# Properties predicted by machine learning for known or invented materials

Formula	Symmetry	Case	Theory	Result
FeCo6Ga3	No. 11	(101) surface	ML-DFT (r2SCAN)	work function 4.5 eV
Pb4Fe2S4I5	P2	-	ML-r2SCAN+rVV10 and HSE06	electronic permittivity 6.9
Mg2PdAg	No. 123	-	ML-DFT (r2SCAN)	phonon-limited resistivity at 300 K 5 μΩ cm
BaBi2O4	Cmcm	(130) surface, from the bulk band edges	ML-hybrid DFT (HSE06)	ionization energy 4.4 eV